According to ML-r²SCAN, quasi-harmonic to first order, monoclinic Al9Nb2 (P2_1/c) has a r²SCAN orientation-averaged coefficient of linear thermal expansion at room temperature of 10 ×10⁻⁶ K⁻¹.
At the ML-r2SCAN level, Ag2MgGeS4 (I-42m) shows an average linear thermal expansion coefficient at room temperature of 6 ×10⁻⁶ K⁻¹.
At the ML-r²SCAN, quasi-harmonic to first order level, tetragonal Pt2RhFeCa (I-4m2) shows a r²SCAN orientation-averaged coefficient of linear thermal expansion at room temperature of 10 ×10⁻⁶ K⁻¹.
According to ML-r²SCAN, quasi-harmonic to first order, rhombohedral Ti2CH (R-3m) has a r²SCAN orientation-averaged coefficient of linear thermal expansion at room temperature of 7 ×10⁻⁶ K⁻¹.
At the ML-r²SCAN+rVV10, quasi-harmonic to first order level, tetragonal ZnCdSiS4 (I-4) shows a r²SCAN orientation-averaged coefficient of linear thermal expansion at room temperature of 7 ×10⁻⁶ K⁻¹.
According to ML-r2SCAN, tetragonal TiAlLaSrO6 (P4mm) has an average linear thermal expansion coefficient at room temperature of 9 ×10⁻⁶ K⁻¹.
According to ML-r2SCAN, monoclinic Hf2TeS6 (C2) has an average linear thermal expansion coefficient at room temperature of 13 ×10⁻⁶ K⁻¹.
According to ML-r²SCAN+rVV10, quasi-harmonic to first order, SrLaSe2 (P4/mmm) has a r²SCAN orientation-averaged coefficient of linear thermal expansion at room temperature of 12 ×10⁻⁶ K⁻¹.
According to ML-r²SCAN, quasi-harmonic to first order, Bi2Ge2O7 (Fd-3m) has a r²SCAN orientation-averaged coefficient of linear thermal expansion at room temperature of 10 ×10⁻⁶ K⁻¹.
According to ML-r²SCAN, quasi-harmonic to first order, ZnAl2O4 (R-3) has a r²SCAN orientation-averaged coefficient of linear thermal expansion at room temperature of 1 ×10⁻⁶ K⁻¹.
At the ML-r²SCAN, quasi-harmonic to first order level, cubic AlMn3H (Pm-3m) shows a r²SCAN orientation-averaged coefficient of linear thermal expansion at room temperature of 14 ×10⁻⁶ K⁻¹.
At the ML-r²SCAN, quasi-harmonic to first order level, Ga2W3N6 (P63/mcm) shows a r²SCAN orientation-averaged coefficient of linear thermal expansion at room temperature of 6 ×10⁻⁶ K⁻¹.
According to ML-r²SCAN, quasi-harmonic to first order, tetragonal ordered Hg0.125Zn0.875Se0.5S0.5 (P-42m) has a r²SCAN orientation-averaged coefficient of linear thermal expansion at room temperature of 7 ×10⁻⁶ K⁻¹.
According to ML-r2SCAN, monoclinic Y7LaO12 (C2/c) has an average linear thermal expansion coefficient at room temperature of 7 ×10⁻⁶ K⁻¹.
According to ML-r2SCAN, monoclinic SnMg (Pm) has an average linear thermal expansion coefficient at room temperature of 20 ×10⁻⁶ K⁻¹.
According to ML-r²SCAN, quasi-harmonic to first order, orthorhombic Pd3SrO6 (Cmmm) has a r²SCAN orientation-averaged coefficient of linear thermal expansion at room temperature of 6 ×10⁻⁶ K⁻¹.
According to ML-r2SCAN, orthorhombic Tl2S3 (Fddd) has an average linear thermal expansion coefficient at room temperature of 26 ×10⁻⁶ K⁻¹.
According to ML-r²SCAN, quasi-harmonic to first order, Hf6MgCoN3 (P21/c) has a r²SCAN orientation-averaged coefficient of linear thermal expansion at room temperature of 7 ×10⁻⁶ K⁻¹.
According to ML-r²SCAN, quasi-harmonic to first order, rhombohedral Pt4CoHf4Y2 (R-3) has a r²SCAN orientation-averaged coefficient of linear thermal expansion at room temperature of 8 ×10⁻⁶ K⁻¹.
According to ML-r2SCAN, rhombohedral AlSc15Mg11N26 (R-3m) has an average linear thermal expansion coefficient at room temperature of 10 ×10⁻⁶ K⁻¹.
According to ML-r2SCAN, orthorhombic Ni3As2P2W (Cmmm) has an average linear thermal expansion coefficient at room temperature of 9 ×10⁻⁶ K⁻¹.
According to ML-r²SCAN, quasi-harmonic to first order, La4Sn4GeSb4 (R-3m) has a r²SCAN orientation-averaged coefficient of linear thermal expansion at room temperature of 13 ×10⁻⁶ K⁻¹.
At the ML-r2SCAN level, orthorhombic Ni12In3Ti6GdB12 (Amm2) shows an average linear thermal expansion coefficient at room temperature of 8 ×10⁻⁶ K⁻¹.
At the ML-r2SCAN level, cubic Al18Ti2Mg3 (Fd-3m) shows an average linear thermal expansion coefficient at room temperature of 15 ×10⁻⁶ K⁻¹.